MgCu2GeTe4 [I-4], H at an interstitial site (H_i) by an ML model of the study of a defect (r²SCAN, against HSE06's band edges) (remark: further charges may be stable) -> ΔH_f of the defect at E_F = E_VBM + E_g/2 in its most favorable growth limit 1.69 eV
InAuSr [P-62m] by ML-r2SCAN -> Drude plasma energy ħΩ_p 4.09 eV
NaMg2O9As [P2_12_12_1], vacancy on the As sublattice (VAs) by ML-HSE06 (remark: further charges may be stable) -> transition level ε(0/+1) measured from the VBM 1.70 eV
orthorhombic LaYO3(001) grown on hexagonal MoS2(0001) by ML-r²SCAN+rVV10 with HSE06 band edges -> valence band offset (LaYO3 relative to MoS2) -0.46 eV
V3Cr3Si2 [R32], (10-11) surface by ML-r2SCAN -> surface energy 3.02 J m⁻²
Au(001) on Al-ended Ta2AlC(0001) (211 MAX structure) by ML-r²SCAN+rVV10 (remark: this method failed a lab check) -> work of separation (WoS) 3.49 J m⁻²
amorphous Zr0.41Ga0.37Y0.22O1.705 by ML-r²SCAN+rVV10 (remark: a learned potential made the glass) -> material density 5.29 g/cm3
InNiDy(10-10) surface [P-62m] by ML-r2SCAN -> electron work function 3.47 eV